rhombohedral Al<sub>2</sub>O<sub>3</sub>(01-12)/orthorhombic Sb<sub>2</sub>Se<sub>3</sub>(100) junction / ML-r²SCAN+rVV10 (remark: this method failed a lab check) / work of separation: 0.37 J m-2
Hf1 O8 Sr4 Ti1 in P4/mbm, tetragonal / ML-r²SCAN / bulk elastic modulus: 130 GPa
S11 Se6 W9 in C2/m, monoclinic, (20-1) face / ML-RPBE / RPBE-calculated oxygen adsorption energy ΔE_O*: 1.40 eV
Ni<sub>4</sub>B<sub>3</sub> contact on BAs(001) / ML-r²SCAN / interfacial energy per unit area (γ<sub>int</sub>): 1.37 J m-2